Sc3CoC4 on 3C-SiC(001) was studied in ML-r²SCAN with HSE06 band edges (remark: this method failed a lab check), where its electron barrier equals 0.27 eV.

Within ML-r²SCAN with HSE06 band edges, Ag/4H-SiC(0001) (remark: this method failed a lab check) is found to have an electron barrier of 1.54 eV.

Within ML-r²SCAN with HSE06 band edges, Ta5As4/SiGe(100) (remark: this method failed a lab check) is found to have an electron barrier of 0.72 eV.

Within ML-r²SCAN with HSE06 band edges, Ta2AlC/Ge(100) (remark: this method failed a lab check) is found to have an electron barrier of 0.45 eV.

Within ML-r²SCAN with HSE06 band edges, ReSi on ZnO(000-1) (remark: this method failed a lab check) is found to have an electron barrier of -0.02 eV.

Ta3B4/Si(111) was studied in ML-r²SCAN with HSE06 band edges (remark: this method failed a lab check), where its electron barrier equals 0.55 eV.

Within ML-r²SCAN with HSE06 band edges, VP4 on GaN(10-10) (remark: this method failed a lab check) is found to have an electron barrier of 0.63 eV.

Within ML-r²SCAN with HSE06 band edges, ScB2/GaN(10-10) (remark: this method failed a lab check) is found to have an electron barrier of 0.88 eV.

Mo2B/ZnO(10-10) was studied in ML-r²SCAN with HSE06 band edges (remark: this method failed a lab check), where its electron barrier equals -0.04 eV.

TaCr2/Si(111), with segregated As was studied in ML-r²SCAN with HSE06 band edges (remark: this method failed a lab check), where its electron barrier equals 0.45 eV.

Within ML-r²SCAN with HSE06 band edges, VNi2/Si(110) (remark: this method failed a lab check) is found to have an electron barrier of 0.55 eV.

Within ML-r²SCAN with HSE06 band edges, Mg2La/c-BN(110) (remark: this method failed a lab check) is found to have an electron barrier of 2.54 eV.

Within ML-r²SCAN with HSE06 band edges, Zr2Co/AlGaAs2(001) (remark: this method failed a lab check) is found to have an electron barrier of 0.73 eV.

Within ML-r²SCAN with HSE06 band edges, LaIr5/AlAs(001) (remark: this method failed a lab check) is found to have an electron barrier of 0.71 eV.

Within ML-r²SCAN with HSE06 band edges, NbPt2 on Si(001), with segregated Pd (remark: this method failed a lab check) is found to have an electron barrier of 0.69 eV.

Hf3Rh5/H-terminated diamond(111) was studied in ML-r²SCAN with HSE06 band edges (remark: this method failed a lab check), where its electron barrier equals 4.41 eV.

PtBi/SiGe(100) was studied in ML-r²SCAN with HSE06 band edges (remark: this method failed a lab check), where its electron barrier equals 0.83 eV.

ZrZn2/6H-SiC(0001) was studied in ML-r²SCAN with HSE06 band edges (remark: this method failed a lab check), where its electron barrier equals 0.75 eV.

Ti3Pd5/c-BN(110) was studied in ML-r²SCAN with HSE06 band edges (remark: this method failed a lab check), where its electron barrier equals 3.09 eV.

Pd2As on InGaP2(001) was studied in ML-r²SCAN with HSE06 band edges (remark: this method failed a lab check), where its electron barrier equals 0.99 eV.

Within ML-r²SCAN with HSE06 band edges, TiH2/GaP(100) (remark: this method failed a lab check) is found to have an electron barrier of 0.99 eV.

Sn4As3/3C-SiC(110) was studied in ML-r²SCAN with HSE06 band edges (remark: this method failed a lab check), where its electron barrier equals 0.52 eV.

Within ML-r²SCAN with HSE06 band edges, TaPd2/6H-SiC(000-1) (remark: this method failed a lab check) is found to have an electron barrier of 1.06 eV.

Within ML-r²SCAN with HSE06 band edges, Mo3Si/AlN(0001) (remark: this method failed a lab check) is found to have an electron barrier of 2.43 eV.